These calculated values have been blurred a little, so none is exact.

With the approximate HSE06 functional, the transition level above valence band (0/-1) for a silver atom occupying a zinc lattice site complexed with a sodium atom occupying a zinc lattice site in zincblende ZnS (F-43m) works out to about 0.32 eV.
Modelling an antimony atom occupying a tin lattice site complexed with an oxygen vacancy in tetragonal rutile SnO2 with approximate HSE06, one finds that the binding energy (positive if they attract) (between neutral defects) is about 0.55 eV.
For Li on Zn's site next to a vacancy of Ga in InGaZnO4 (P2/m, an ordered alloy) (remark: Li_Zn–v_Ga(0) can rearrange into a lower defect; the host may rearrange around Li_Zn–v_Ga(-1); Li_Zn–v_Ga can rearrange into a lower defect), the transition level above valence band (0/-1) expected from approximate HSE06 is about 1.4 eV.
System: an indium atom occupying a zinc lattice site complexed with a magnesium atom occupying a zinc lattice site in B4 ZnO; functional: approximate r²SCAN; lowest energy found relative to the nearest pair (charge +1, 4.56 Å apart): -0.14 eV.
Going by approximate HSE06, the binding energy (positive if they attract) (Fermi level at mid-gap) for a tin atom occupying a gallium lattice site complexed with a zinc vacancy in monoclinic InGaZnO4 (P2/m, compositionally ordered alloy) should be 1.25 eV.
The approximate r2SCAN+rVV10 with HSE06 band edges conduction offset (film less substrate) for Cmc21 Mg2PN3(100) on R3m GeTe(11-20) is about 3.16 eV.
Q: What is the approximate r²SCAN solute-vacancy binding energy (positive if they attract) for Ti migration by the vacancy mechanism in Rh (Fm-3m, fcc, on Rh's site, paired with a vacancy of Rh)? A: about -0.06 eV.
Q: What is the approximate r²SCAN activation energy of diffusion for the indium–vacancy pair moving on the tantalum sublattice in cubic Ta (Im-3m, bcc)? A: 3.65 eV.
For molybdenum hopping between interstitial positions in hexagonal ZnO (P63mc, wurtzite, q=+3, unpaired electrons: 3) (remark: In r2SCAN a form with the displaced host atom further from the guest, or the host further rearranged, lies up to 0.2 eV below the lowest compact form), the approximate r²SCAN upper bound on the migration barrier (in all three dimensions) is about 0.94 eV.
For the vacancy formation energy of Pt migration by the vacancy mechanism in Al (Fm-3m, fcc, on Al's site, paired with a vacancy of Al), approximate r²SCAN yields about 0.81 eV.
Method: approximate HSE06 with spin–orbit coupling; property: shift of the electron barrier; structure: the P-for-Si substitution at plane 3, site 3 (4-fold coordinated by Si) in a-Co0.50Si0.50-on-Si contact sample 2; value: -0.66 eV.
For substitutional Tl on Ge or Si sites at the Si0.5Ge0.5/Ge(001) interface (1.55×10¹⁴ atoms/cm²) (remark: the alloy is an ordered stand-in), the segregation energy (from the interior of Ge) at the approximate HSE06 level of theory is -0.03 eV.
Property: work of separation; system: I-42m Cu2CdSiTe4(110) on R3m GeTe(11-20); approximate r2SCAN+rVV10 value: about 0.48 J/m².
Based on approximate HSE06, the transition level above valence band (0/-1) for Si on Al's site next to a vacancy of Al in wurtzite AlN (P63mc) is estimated at about 1.7 eV.
If you need the transition level above valence band (+1/0) for a scandium atom occupying a hafnium lattice site complexed with an yttrium atom occupying a hafnium lattice site in monoclinic HfZrO4 (Pc, compositionally ordered alloy) (remark: the host may rearrange around Sc_Hf–Y_Hf(+1)), approximate HSE06 gives 0.52 eV.
When P for Si in plane 5 (site 8, with 4 Si as neighbours) at a contact of amorphous Ti0.50Si0.50 on Si, wide sample 1 is treated with approximate HSE06 with spin–orbit coupling, the segregation energy from the bulk is -0.19 eV.
We consider Al migration by the interstitial mechanism in SiC (P63mc, 4H, charge +3), for which the approximate HSE06 migration barrier (within the (0 0 1) plane) is about 2.2 eV.
The short answer is that the approximate HSE06 with spin–orbit coupling electron barrier from the first layer into the second for the Ga0.0625Al0.9375As/MgSe interface grown on GaAs0.6875Sb0.3125(110) (remark: this method failed a lab check: barrier for electrons) is 0.0 eV.
